La3Ga2Sn4Hg2Au [P-6m2] by ML-r2SCAN => unscreened plasma frequency 2.74 eV